Rough figures, taken from calculations and perturbed at random

| Formula | Symmetry | System | Method | Result |
|---|---|---|---|---|
| 4H-SiC | P63mc | N_C-P_C pair | approximate HSE06 | ε(+1/0) above the valence band maximum 3.13 eV |
| monoclinic HfO2 | - | Sn atom occupying a Hf site next to an Y_Hf substitution | approximate HSE06 | 0/-1 level below the conduction band minimum 5.52 eV |